At the ML-r2SCAN level, RbS₂AtO₈ (#76) shows an electron effective mass of 5 m_0.
At the ML-r2SCAN level, PbLa₂SiO₆ (#14) shows an electron effective mass of 1.3 m_0.